# ML estimates for known or invented materials

Task: estimate the ML-r2SCAN meta-GGA result for a-Si0.98Ge0.02O2 (remark: a learned potential made the glass).
Answer: zero-frequency dielectric constant 3.76

Q: What does ML-r2SCAN meta-GGA give for amorphous Si75Te25 oxynitride with 5% N (remark: a learned potential made the glass)?
A: The zero-frequency dielectric constant is 6.26.

Task: estimate the ML-r2SCAN meta-GGA result for a-B11Se89 (remark: a learned potential made the glass).
Answer: zero-frequency dielectric constant 8.0

Q: What does ML-r2SCAN meta-GGA give for a-B12H28Mo14Si46 (mass density 1.971 g cm⁻³) (remark: a learned potential made the glass)?
A: The zero-frequency dielectric constant is 14.1.

Q: What does ML-r2SCAN meta-GGA give for amorphous Si74Ge21Y5 oxide (remark: a learned potential made the glass)?
A: The zero-frequency dielectric constant is 4.63.

Q: What does ML-r2SCAN meta-GGA give for amorphous Ge28Sb24Te48 (remark: a learned potential made the glass)?
A: The zero-frequency dielectric constant is 40.0.

Q: What does ML-r2SCAN meta-GGA give for a-As23Ba22Se55 (remark: a learned potential made the glass)?
A: The zero-frequency dielectric constant is 14.7.

Q: What does ML-r2SCAN meta-GGA give for a-Hf0.47Al0.27La0.19Ta0.07O1.805 (remark: a learned potential made the glass)?
A: The zero-frequency dielectric constant is 17.8.

Q: What does ML-r2SCAN meta-GGA give for a-Zr0.68Si0.25Ge0.07O2 (remark: a learned potential made the glass)?
A: The zero-frequency dielectric constant is 15.7.

Q: What does ML-r2SCAN meta-GGA give for a-Zn0.7Ga0.16In0.14O1.15 (remark: a learned potential made the glass)?
A: The zero-frequency dielectric constant is 12.9.

Task: estimate the ML-r2SCAN meta-GGA result for a-La0.81Ta0.1Zr0.09O1.645 (remark: a learned potential made the glass).
Answer: zero-frequency dielectric constant 26.1

Q: What does ML-r2SCAN meta-GGA give for a-Te0.46Si0.3Ta0.18Hf0.06O2.09 (remark: a learned potential made the glass)?
A: The zero-frequency dielectric constant is 13.3.

Q: What does ML-r2SCAN meta-GGA give for amorphous Si88Mg12 oxynitride with 5% N (remark: a learned potential made the glass)?
A: The zero-frequency dielectric constant is 4.65.

Task: estimate the ML-r2SCAN meta-GGA result for a-As34S52Te14 (remark: a learned potential made the glass).
Answer: zero-frequency dielectric constant 11.6

Task: estimate the ML-r2SCAN meta-GGA result for a-Al0.46Sr0.39Lu0.15O1.305 (remark: a learned potential made the glass).
Answer: zero-frequency dielectric constant 11.0

Q: What does ML-r2SCAN meta-GGA give for a-Sn0.6Zn0.25In0.15O1.675 (remark: a learned potential made the glass)?
A: The zero-frequency dielectric constant is 14.9.